These calculated values have been blurred a little, so none is exact

{"compound": "crystalline InGaZnO4, with Ga and Zn ordered in rows", "system": "W atom occupying an In site", "method": "approximate HSE06", "remark": "W_In(+3) may not be converged", "ε(+3/+2) above the valence band maximum [eV]": 1.84}
{"compound": "monoclinic HfO2", "space_group": "P21/c", "system": "In_Hf-In_Hf pair", "method": "approximate HSE06", "0/-2 ionization level above the VBM [eV]": 0.81}
{"compound": "wurtzite AlN", "system": "complex of one Zn atom in place of a host Al atom and Ga at a site normally held by Al at nearest-neighbour separation", "method": "approximate HSE06", "transition level for 0/-1 relative to the VBM [eV]": 0.59}
{"compound": "β-Ga2O3", "system": "nearest-neighbour configuration of a vacant Ga site and Mg occupying one Ga site", "method": "approximate HSE06", "remark": "Mg_Ga–v_Ga(-1) has rearranged away from the named sites; Mg_Ga–v_Ga can rearrange into a lower defect", "-1/-2 level relative to the VBM [eV]": 1.99}
{"compound": "MgO", "system": "+3 state of the Cl_O-V_O pair, rock-salt", "method": "approximate r2SCAN", "migration energy (in all three dimensions) [eV]": 2.65}
{"compound": "hafnon, HfSiO4", "system": "O monovacancy directly beside Y occupying one Hf site", "method": "approximate HSE06", "defect-pair binding energy for Y_Hf(-1) + v_O(-1) → Y_Hf–v_O(-2) [eV]": -0.28}
{"compound": "4H-SiC", "space_group": "P63mc", "system": "1NN complex of Sc at a site normally held by Si with Sc on the Si sublattice", "method": "approximate HSE06", "complex binding energy, Sc_Si(0) + Sc_Si(0) → Sc_Si–Sc_Si(0) [eV]": -0.07}
{"compound": "cubic diamond (C)", "system": "nearest-neighbor pair of P in place of one C atom and P at a C site", "method": "approximate HSE06", "remark": "P_C–P_C(-2) has rearranged away from the named sites; the host may rearrange around P_C–P_C(-2)", "binding energy of the complex formed via P_C(0) + P_C(0) + 2 e⁻ → P_C–P_C(-2) [eV]": 3.37}